Estimates, from a fitted model

Columns: ML-estimated longitudinal acoustic velocity [km/s]; ML-estimated Debye temperature [K]
V6Si2Ge3O25 5.8, 480
Zn2SiTe4 3.3, 200
K8Zn16.2Cu1.8Sb28 3.4, 210
Zn3Al3SbSi2O14 6.9, 540
CuH4SeO6 4.3, 340
K2ScF5 4.6, 330
HSr3ClO3 (space group Pmc21) 4.7, 310
Li2Al8O13 9, 730
Mg1.88Sb0.01Si0.44Sn0.55Zn0.12 5.6, 400
Cs3TlBr3Cl3 2.1, 110
Co3Rh2 5.7, 430
ZnNbNi2Sb2 4.8, 300
Cd2Sc4Se13 (space group P21/c) 3.9, 230
MoAs (molybdenum monoarsenide) (space group P-6m2) 6.1, 450
Li2Eu2MnAgSb3 3.5, 210
ZrCu2Te3 (space group C2/m) 3.3, 190
Ni0.4Rh0.6 5.7, 450
EuCu2P2 4.7, 300
Cs15BeSi4As11 2.5, 130
Re3O 5.4, 380
SrFe2N2 5.8, 410
SMnSb 4.1, 270
B0.1Ga1.9O3 6.8, 530
YAsNi 5.2, 330
Cs3Sm(PS4)2 3.0, 180
Sr(HO)2 4.3, 340
FeTe1.5045S0.2655 (space group P-3m1) 4.4, 310
K0.4Rb0.6Cl 3.4, 190
Zr0.9Pt0.1Sb 4.7, 300
RbTi4Al2O4 7.0, 490
Cu2.87Ag0.13BiSe4 3.5, 200